Within ML-DD-RSH-CAM, Sb on Sn's site in Mg2Zr3Sn18O26 (Pmm2) (remark: further charges may be stable) is found to have a transition level ε(1+/0) measured from the VBM of 2.1 eV.
Within ML-r²SCAN+rVV10, C<sub>13</sub>H<sub>14</sub>N<sub>3</sub>O<sub>4</sub>P (C2, #5) is found to have an estimated band-gap energy of 3.3 eV.
A chlorine substitutional on oxygen (Cl<sub>O</sub>) in La<sub>2</sub>O<sub>4</sub> (C2/m, #12) was studied in ML-r²SCAN with HSE06 band edges (remark: further charges may be stable), where its transition level ε(0/1-) measured from the VBM equals 2.2 eV.
Ti<sub>2</sub>Pb<sub>4</sub>O (I4mm, #107) was studied in ML-r2SCAN, where its incompressibility equals 47 GPa.
Within ML-r²SCAN with HSE06 band edges, a lithium interstitial defect (Li<sub>i</sub>) in bismuth oxide (Pccn, #56) (remark: further charges may be stable) is found to have a transition level ε(1+/0) measured from the VBM of 3.2 eV.
TlSrI2Cl (P1) was studied in ML-r²SCAN+rVV10, where its CBM effective mass equals 0.8 m₀.
Within ML-r²SCAN+rVV10 on a learned potential's paths, interstitial cadmium diffusion in CdHgTe<sub>2</sub> (P-4m2, #115) (ion charge: 2, path: the easiest) is found to have a migration barrier of 0.5 eV.
Y2MgB2Ir8W (Cm) was studied in ML-r2SCAN, where its estimated band-gap energy equals 0.0 eV.
MoNi<sub>3</sub> on top of InGaAs<sub>2</sub> (110) was studied in ML-r2SCAN, where its specific interfacial energy equals 0.9 J/m².
Within ML-r2SCAN, GeSi<sub>35</sub>C<sub>36</sub> (P3m1, #156) is found to have an E<sub>f</sub> of -0.3 eV per atom.
Within ML-r2SCAN, a-HfSiO<sub>4</sub> covered by crystalline Cu<sub>3</sub>PdN<sub>4</sub>, with 2 O/nm² at the interface (remark: a learned potential made the glass) is found to have an unrelaxed work of separation of 1.5 J/m².
Within ML-r²SCAN+rVV10 with HSE06 band edges, a Si (111) [Fd-3m]/Ca<sub>3</sub>SiO (100) [Pnma] heterostructure is found to have a valence band offset (Si relative to Ca<sub>3</sub>SiO) of -0.7 eV.